Surrogate-model predictions

P63/mmc Ti(0001) on Fd-3m YRh2(100) was studied in ML-r2SCAN+rVV10, where its work of separation per unit area equals 4.43 J m-2.

Cmcm HfGe2(010) on Fm-3m NiSi2(110) was studied in ML-r2SCAN+rVV10, where its work of separation per unit area equals 2.7 J m-2.

a TaSi2(0001)/Li(100) stack was studied in ML-r2SCAN+rVV10, where its work of separation per unit area equals 2.01 J m-2.

a Ho(10-10)/PtSi(011) stack was studied in ML-r2SCAN+rVV10, where its work of separation per unit area equals 3.89 J m-2.

a Cs(110)/Dy(0001) stack was studied in ML-r2SCAN+rVV10, where its work of separation per unit area equals 0.55 J m-2.

a Ti5Si3(0001)/CaF2(111) stack was studied in ML-r2SCAN+rVV10 (remark: this method failed a lab check: work of separation), where its work of separation per unit area equals 0.84 J m-2.

Within ML-r2SCAN+rVV10, P6/mmm BaAg5(10-10) on Pm-3m TiRe(100) is found to have a work of separation per unit area of 2.84 J m-2.

Fm-3m NbC(100) on Pm-3m TmIn3(100) was studied in ML-r2SCAN+rVV10, where its work of separation per unit area equals 2.21 J m-2.

a TaP(101)/cubic CdS(110) stack was studied in ML-r2SCAN+rVV10 (remark: this method failed a lab check: work of separation), where its work of separation per unit area equals 1.71 J m-2.

a Pt2Ge(10-11)/Ga(100) stack was studied in ML-r2SCAN+rVV10, where its work of separation per unit area equals 2.73 J m-2.

Within ML-r2SCAN+rVV10, a W5Si3(100)/ScNi2(100) stack is found to have a work of separation per unit area of 3.55 J m-2.

an Yb(111)/Hf(0001) stack was studied in ML-r2SCAN+rVV10, where its work of separation per unit area equals 2.43 J m-2.

Within ML-r2SCAN+rVV10, Fd-3m LaRu2(100) on Pm-3m ScPt3(100) is found to have a work of separation per unit area of 3.95 J m-2.

P63/mcm Zr5Si3(10-10) on Fm-3m CaF2(110) was studied in ML-r2SCAN+rVV10 (remark: this method failed a lab check: work of separation), where its work of separation per unit area equals 1.22 J m-2.

Within ML-r2SCAN+rVV10, a Zr(10-11)/ZrSi(001) stack is found to have a work of separation per unit area of 3.28 J m-2.

Within ML-r2SCAN+rVV10, a hexagonal La(0001)/Ru5Si3(010) stack is found to have a work of separation per unit area of 3.58 J m-2.

a Ti2AlN(0001)/Nb(110) stack was studied in ML-r2SCAN+rVV10, where its work of separation per unit area equals 4.88 J m-2.

the Si-terminated W5Si3(110) (W5Si3 structure)/CuPd(110) interface was studied in ML-r2SCAN+rVV10 (remark: this method has passed no lab check, and failed one on pairs that react), where its interface separation energy equals 3.57 J m-2.

Within ML-r2SCAN+rVV10, a FePd(001)/BaMoO4(112) stack (remark: this method failed a lab check: work of separation) is found to have a work of separation per unit area of 1.32 J m-2.

Within ML-r2SCAN+rVV10, a Sr3P2O8(0001)/K2HgO2(001) stack is found to have a work of separation per unit area of 0.6 J m-2.

a Cu2CdGeS4(110)/ZnO(10-10) stack was studied in ML-r2SCAN+rVV10, where its work of separation per unit area equals 0.63 J m-2.

Within ML-r2SCAN+rVV10, a NiAl(110)/AgInSe2(110) stack (remark: this method failed a lab check: work of separation) is found to have a work of separation per unit area of 1.16 J m-2.

a TaB(111)/InN(10-10) stack was studied in ML-r2SCAN+rVV10 (remark: this method failed a lab check: work of separation), where its work of separation per unit area equals 3.18 J m-2.

the PbWO4(001) (scheelite structure)/Cr(110) interface was studied in ML-r2SCAN+rVV10 (remark: this method failed a lab check: a work of adhesion's change between two substrates), where its interface separation energy equals 1.73 J m-2.

Within ML-r2SCAN+rVV10, a NdSe(100)/ZrRh3(110) stack is found to have a work of separation per unit area of 2.85 J m-2.

a Nb3Ge(110)/Li(110) stack was studied in ML-r2SCAN+rVV10, where its work of separation per unit area equals 2 J m-2.

Within ML-r2SCAN+rVV10, an YB2(11-20)/BaMg2Sb2(10-11) stack (remark: this method failed a lab check: work of separation) is found to have a work of separation per unit area of 1.39 J m-2.

a HfSi2(010)/PdS(101) stack was studied in ML-r2SCAN+rVV10 (remark: this method failed a lab check: work of separation), where its work of separation per unit area equals 2.65 J m-2.

Within ML-r2SCAN+rVV10, a CaPtF6(11-20)/SrS(100) stack is found to have a work of separation per unit area of 0.91 J m-2.

Within ML-r2SCAN+rVV10, a HfRu(100)/LuMg(100) stack is found to have a work of separation per unit area of 4.37 J m-2.

a HfMo2(100)/YH2(110) stack was studied in ML-r2SCAN+rVV10, where its work of separation per unit area equals 3.1 J m-2.

Within ML-r2SCAN+rVV10, a Ni5Ge3(110)/NiGe(101) stack is found to have a work of separation per unit area of 2.81 J m-2.